Within ML-r²SCAN with HSE06 band edges, Lu3Si5/gallium nitride (0001) (remark: this method failed a lab check) is found to have an n-type Schottky barrier height of 0.67 eV. HfNi2Si2/cadmium telluride (110) was studied in ML-r²SCAN with HSE06 band edges (remark: this method failed a lab check), where its n-type Schottky barrier height equals 0.15 eV. Zr2Ni/H-terminated diamond(111) was studied in ML-r²SCAN with HSE06 band edges (remark: this method failed a lab check), where its n-type Schottky barrier height equals 4.10 eV. Within ML-r²SCAN with HSE06 band edges, YNi/diamond(111) (remark: this method failed a lab check) is found to have an n-type Schottky barrier height of 4.08 eV. Within ML-r²SCAN with HSE06 band edges, VAu2/α-Ga2O3(0001) (remark: this method failed a lab check) is found to have an n-type Schottky barrier height of 0.94 eV. SrVO3 on ZnS(001) was studied in ML-r²SCAN with HSE06 band edges (remark: this method failed a lab check), where its n-type Schottky barrier height equals 1.51 eV. PtZn/gallium phosphide (001) was studied in ML-r²SCAN with HSE06 band edges (remark: this method failed a lab check), where its n-type Schottky barrier height equals 1.23 eV. Within ML-r²SCAN with HSE06 band edges, Hf2Ni/indium phosphide (001) (remark: this method failed a lab check) is found to have an n-type Schottky barrier height of 0.31 eV. Within ML-r²SCAN with HSE06 band edges, Ti5Sn3/aluminum nitride (000-1) (remark: this method failed a lab check) is found to have an n-type Schottky barrier height of 2.45 eV. Within ML-r²SCAN with HSE06 band edges, LaRh2/β-Ga2O3(010) (remark: this method failed a lab check) is found to have an n-type Schottky barrier height of 0.38 eV. HfGe on diamond(001) was studied in ML-r²SCAN with HSE06 band edges (remark: this method failed a lab check), where its n-type Schottky barrier height equals 3.87 eV. niobium monoboride/InAlP2(110) was studied in ML-r²SCAN with HSE06 band edges (remark: this method failed a lab check), where its n-type Schottky barrier height equals 1.01 eV. Within ML-r²SCAN with HSE06 band edges, TiCr2/cadmium sulfide (0001) (remark: this method failed a lab check) is found to have an n-type Schottky barrier height of -0.20 eV. TiNi2Ga/c-BN(110) was studied in ML-r²SCAN with HSE06 band edges (remark: this method failed a lab check), where its n-type Schottky barrier height equals 2.98 eV. Mg2Er/H-terminated diamond(001) was studied in ML-r²SCAN with HSE06 band edges (remark: this method failed a lab check; 4f levels left out), where its n-type Schottky barrier height equals 4.56 eV. Within ML-r²SCAN with HSE06 band edges, LaRu2/zinc telluride (001) (remark: this method failed a lab check) is found to have an n-type Schottky barrier height of 0.62 eV. cobalt aluminide/c-BN(001) was studied in ML-r²SCAN with HSE06 band edges (remark: this method failed a lab check), where its n-type Schottky barrier height equals 2.90 eV. NbIr3/InGaAs2(110) was studied in ML-r²SCAN with HSE06 band edges (remark: this method failed a lab check), where its n-type Schottky barrier height equals -0.11 eV. Within ML-r²SCAN with HSE06 band edges, ruthenium dioxide/silicon(111), with In segregation (remark: this method failed a lab check) is found to have an n-type Schottky barrier height of 0.47 eV. Ti3Rh5 on AlN(10-10) was studied in ML-r²SCAN with HSE06 band edges (remark: this method failed a lab check), where its n-type Schottky barrier height equals 2.80 eV. Within ML-r²SCAN with HSE06 band edges, YGa6/6H-SiC(0001) (remark: this method failed a lab check) is found to have an n-type Schottky barrier height of 0.91 eV. Within ML-r²SCAN with HSE06 band edges, NbPd3 on 3C-SiC(110) (remark: this method failed a lab check) is found to have an n-type Schottky barrier height of 0.65 eV. Within ML-r²SCAN with HSE06 band edges, PtPb4/β-Ga2O3(100) (remark: this method failed a lab check) is found to have an n-type Schottky barrier height of 0.42 eV. Lu5Si3/aluminum phosphide (001) was studied in ML-r²SCAN with HSE06 band edges (remark: this method failed a lab check), where its n-type Schottky barrier height equals 0.29 eV. Within ML-r²SCAN with HSE06 band edges, LaRh3 on AlN(000-1) (remark: this method failed a lab check) is found to have an n-type Schottky barrier height of 3.15 eV. Within ML-r²SCAN with HSE06 band edges, TiSi2 on O-terminated diamond(110) (remark: this method failed a lab check) is found to have an n-type Schottky barrier height of 3.16 eV. α-FeSi2 on CdS(000-1) was studied in ML-r²SCAN with HSE06 band edges (remark: this method failed a lab check), where its n-type Schottky barrier height equals 0.37 eV. NbSn2/InGaAs2(001) was studied in ML-r²SCAN with HSE06 band edges (remark: this method failed a lab check), where its n-type Schottky barrier height equals 0.00 eV. Nb3Rh/In2AsP(001) was studied in ML-r²SCAN with HSE06 band edges (remark: this method failed a lab check), where its n-type Schottky barrier height equals -0.02 eV. Within ML-r²SCAN with HSE06 band edges, Ti2AlC/AlGaN2(000-1) (remark: this method failed a lab check) is found to have an n-type Schottky barrier height of 0.86 eV. hafnium trialuminide/β-Ga2O3(100) was studied in ML-r²SCAN with HSE06 band edges (remark: this method failed a lab check), where its n-type Schottky barrier height equals 0.00 eV. Within ML-r²SCAN with HSE06 band edges, W5Si3 on Cd2SeTe(110) (remark: this method failed a lab check) is found to have an n-type Schottky barrier height of -0.15 eV.